Machine-learning estimates, not calculations

formula; space group; case; functional; remark; result
2H-AlN; -; vanadium interstitial defect paired with Hf on the Al site; surrogate hybrid DFT (HSE06); shallow levels aren't counted; trap level Et − Ev (+/0) 4.35 eV
Al2O3; -; Ge on interstitial sites carrying total charge +2, corundum; surrogate r2SCAN; -; migration barrier 2.43 eV
4H-silicon carbide; P6_3mc, No. 186; Al on the Si site paired with an interstitial vanadium atom; estimated HSE06; shallow levels aren't counted; transition level above valence band (0/-1) 2.84 eV
wurtzite GaN; -; complex of an extra, interstitial C atom and a N interstitial; surrogate HSE06; -; energy gain upon C_i(0) + N_i(-1) → C_i–N_i(-1) 2.02 eV
c-BN; -; Si_B-Fe_i pair; surrogate HSE06; -; binding energy (positive if they attract) (Si_B(+1) + Fe_i(+2) → Si_B–Fe_i(+3)) -1.52 eV
zircon-type HfSiO4; -; nearest-neighbour pair of a single La atom replacing Hf and substitutional P on the Hf site; estimated HSE06; -; reaction energy gain for La_Hf(-1) + P_Hf(+1) → La_Hf–P_Hf(0) 0.7 eV
HfO2; -; Fe_Hf with a neighbouring V_Hf, q = -4, polar orthorhombic; ML-estimated r2SCAN; -; migration barrier 2.52 eV
β-Ga2O3; -; P interstitial carrying total charge +1; surrogate HSE06; -; energy barrier for diffusion (excluding formation) 1.11 eV
zinc-blende GaAs; F-43m; one Ga atom in place of a host As atom in the first coordination shell of C at a site normally held by As; ML-HSE06; -; binding energy with pair and constituents neutral 0.67 eV
zinc-blende InP; F-43m; Cl on P's site next to La on In's site; surrogate HSE06; -; equilibrium binding energy at the conduction band's bottom 0.39 eV
c-Si; -; C_i interstitial next to a cobalt interstitial; surrogate HSE06; -; energy lowering upon pairing, C_i(-1) + Co_i(0) → C_i–Co_i(-1) 1.7 eV
α-quartz SiO2; -; complex of boron on the silicon site and an iron interstitial; estimated HSE06; shallow levels aren't counted; transition level below conduction band (0/-1) 1.92 eV
HfZrO4; Pc; Mg_Hf-Si_Zr complex, an ordered alloy; ML-predicted HSE06; -; pair binding energy at total charge -2 0.46 eV
rutile GeO2; -; Ba substituting for Ge adjacent to an interstitial Na atom; ML-estimated HSE06; shallow levels aren't counted; distance of the +1/0 level below the conduction band 2.69 eV
cubic Y2O3; Ia-3; C on Y's site next to interstitial vanadium (V, which isn't a vacancy); ML-predicted HSE06; -; E_bind for neutral pair from neutral constituents (> 0 is attractive) 3.83 eV
monoclinic ZrO2; -; In-on-Zr substitution in the first coordination shell of substitutional C on the O site; ML-predicted HSE06; shallow levels aren't counted; +3/+2 level relative to the VBM 2.98 eV